Output of a DFT surrogate for possibly hypothetical materials (not calculations).

We ran ML-r2SCAN on Ti5ZnIr3 (space group No. 193) and found that its Young's modulus is 175 GPa. We ran ML-HSE06 on Br2CrF5 (space group No. 71) and found that its reflectance below the gap is 0.073.